Predictions of a model fitted to DFT for known or invented materials

ML-DFT-LDA run on H4LiAlC2 (space group P-6m2) finished: incompressibility = 41.2 GPa
ML-HSE06 with spin–orbit coupling run on Hg0.5Mg0.5S/Si0.90625Sn0.09375 on GaAs(110) (remark: this method failed a lab check) finished: ΔEc (Si0.90625Sn0.09375 relative to Hg0.5Mg0.5S) = 0.36 eV
ML-r²SCAN+rVV10 run on amorphous Ta58Hf29Al13 oxide (remark: a learned potential made the glass) finished: Young's modulus of elasticity = 108 GPa
ML-r2SCAN meta-GGA run on SrCu3Ga2 (space group P6/mmm), (11-21) surface finished: WF = 3.44 eV
ML-HSE06 hybrid DFT run on O32Si7TiZn16 (space group I-4), (102) face, from the bulk band edges finished: E_vac − E_VBM = 8.53 eV
ML-r²SCAN with HSE06 band edges run on Al4BaS7 (space group Pmn2_1), S monovacancy (V_S), under the most favorable growth conditions for the defect (remark: further charges may be stable) finished: formation energy with the Fermi level at midgap = 1.09 eV
ML-r²SCAN+U run on I16MgMn4Zn3 (space group P2_1) finished: modulus of elasticity in shear = 6.2 GPa
ML-r²SCAN+rVV10 with HSE06 band edges run on BiSb3Te6 (space group Cm), C at the Bi position (C_Bi), under the most favorable growth conditions for the defect (remark: further charges may be stable) finished: formation energy with the Fermi level at midgap = 2.89 eV
ML-RPBE run on Rh5SiSn (space group C2/m), (40-1) face finished: ΔE_N (RPBE) = -0.07 eV
ML-r²SCAN+rVV10 with HSE06 band edges run on P-3m1 MgCl2(0001) on P42/mnm SnO2(100), fit 2 finished: ΔEv (MgCl2 relative to SnO2) = 0.20 eV
ML-r²SCAN+rVV10 run on BaLa2O4 (space group Fmmm), (211) surface finished: E_vac − E_VBM = 4.11 eV
ML-HSE06 with spin–orbit coupling run on Al0.6875Ga0.3125Sb–Hg0.0625Zn0.9375Te heterointerface, coherently strained to (001)-oriented GaSb (remark: this method failed a lab check) finished: ΔEc (Hg0.0625Zn0.9375Te relative to Al0.6875Ga0.3125Sb) = -0.04 eV
ML-r2SCAN meta-GGA run on V3Pt on amorphous HfO2 (remark: a learned potential made the glass; this method failed a lab check) finished: effective work function = 3.96 eV
ML-r²SCAN+rVV10 run on AlCuNa2P2 (space group Ibam) finished: modulus of elasticity in shear = 33.6 GPa
ML-r²SCAN+rVV10 run on C8H8Cl2CoN2S2 (space group C2/c), (11-1) face, from the bulk band edges finished: E_vac − E_VBM = 5.78 eV
ML-r²SCAN+rVV10 run on monolayer ZrS2 on NiAl(110) finished: unrelaxed separation energy per unit area = 0.89 J/m²